Formula; Symmetry; Case; Theory; Remark; Result
PuTa₂Ge₂ClF₁₇; P2₁/c, monoclinic; -; ML-r2SCAN+rVV10; -; estimated band gap 1.18 eV
RuAsTe; P2₁, monoclinic; -; ML-r2SCAN; -; hole mass 1.04 m_e
Al3BC3; Pnma; (100) surface, from the bulk band edges; ML-r2SCAN; -; ionization energy 4.73 eV
ZrPdPb; F-43m, cubic; -; ML-r2SCAN; -; bulk modulus 120 GPa
Sr₂ZrO₄ (001) surface; P4₂/ncm, tetragonal; -; ML-r2SCAN; -; surface energy 0.83 J/m²
amorphous As₀.₄Te₀.₄Ta₀.₂; -; -; ML-r2SCAN with HSE06's shift; "a learned potential made the glass; this method failed a lab check"; estimated Tauc gap 1.06 eV
Mn₉Pd₈Al₁₈Sb; Cm, monoclinic; -; ML-r2SCAN; -; estimated band gap 0.00 eV
NiAl (110) deposited on calcite-type CaCO₃ (10−14); -; -; ML-r2SCAN+rVV10 with HSE06 band edges; -; electron barrier 3.44 eV
Ca2YAgSe4; P2/m; interstitial Y, in the growth that favours it most; ML-r2SCAN with HSE06 band edges; further charges may be stable; formation energy with Fermi level in mid gap 3.69 eV
Hf₃Sc₃Sn₁₆; P-6m2, hexagonal; -; ML-r2SCAN; -; plasma frequency 3.87 eV
Mg₄PtSi; Cmce, orthorhombic; -; ML-r2SCAN; -; formation energy -0.42 eV per atom
LiMgInF6; P42nm; F vacancy, in the growth that favours it most; ML-r2SCAN with HSE06 band edges; further charges may be stable; formation energy with Fermi level in mid gap 0.06 eV
Ba₂BeSi₆O₁₂N₂; P-3, trigonal; -; ML-r2SCAN; -; electronic permittivity 2.92
Pt₃Ni/a-HfO₂ stack; -; -; ML-r2SCAN; a learned potential made the glass; unrelaxed work of separation 1.74 J/m²
amorphous SiO2/HfO2 with an oxide layer of 75% Lu and 25% Pm; -; -; ML-r2SCAN; "a learned potential made the glass; this method failed a lab check; the HfO2 is largely crystalline"; threshold shift -0.315 V
amorphous Hf₀.₈₁Nb₀.₁₉O₂.₀₉₅; -; -; ML-r2SCAN; a learned potential made the glass; static dielectric constant 20.1
β-In0.5Ga1.5O3/β-Al1.25In0.25Ga0.5O3 on β-Ga2O3(001); -; -; an ML model of a dielectric-dependent hybrid+SOC; this method failed a lab check; electron barrier from the first layer into the second 0.99 eV
MgMoN₂ (10-10)/PbSe (100) interface; -; -; ML-r2SCAN+rVV10 with HSE06 band edges; -; valence offset (film less substrate) 1.02 eV
junction between Al₀.₀₆₂₅Ga₀.₉₃₇₅As₀.₆₂₅P₀.₃₇₅ and AlAs₀.₄₃₇₅P₀.₅₆₂₅ on GaAs(001); -; -; ML-HSE06+SOC; this method failed a lab check; hole barrier from the first layer into the second 0.62 eV
amorphous Ga27Al14Sb6Se53; -; -; an ML model of a learned potential; -; density 4.44 g/cm³
Ag₃Bi₄ (001) surface; C2/m, monoclinic; -; ML-r2SCAN; -; work function 4.16 eV
C₂H₅N₉O; P2₁/c, monoclinic; O diffusion via vacancies, ion charge: -2, path: the easiest; ML-r2SCAN on a learned potential's paths; -; migration barrier 1.50 eV
Be2OS; P-4m2; -; ML-r2SCAN; -; static dielectric constant 7.2
Ga₂Fe₃Co₂Ru₃; P31m, trigonal; -; ML-r2SCAN+rVV10; -; plasma frequency 3.79 eV
PbNi₂SnO₆; R3, rhombohedral; -; ML-HSE06; -; electronic permittivity 5.05
amorphous Bi₁₈Se₆₈Ta₁₄; -; -; ML-r2SCAN+rVV10; a learned potential made the glass; density 6.36 g/cm³
Cs₂InBr₅ (111) surface; Pnma, orthorhombic; -; ML-r2SCAN+rVV10; -; surface energy 0.21 J/m²
crystalline CrZrN₂/a-ZrO₂ stack, interfacial oxygen 2 nm⁻²; -; -; ML-r2SCAN; a learned potential made the glass; unrelaxed work of separation 4.05 J/m²
PtPS; P2₁/c, monoclinic; Hᵢ; ML-HSE06; further charges may be stable; transition level above valence band (0/-1) 1.42 eV
In₃FeO₆; Ia-3, cubic; -; ML-G0W0 with spin-orbit coupling; -; estimated band gap 2.75 eV
CaMgGe₂O₆ (11-20) surface; R3c, rhombohedral; -; ML-r2SCAN; -; surface energy 1.27 J/m²
K2TbCr2Te2O14; Cmm2; at 300 K; ML-r2SCAN+rVV10; -; isotopically pure lattice thermal conductivity 2.22 W/(m K)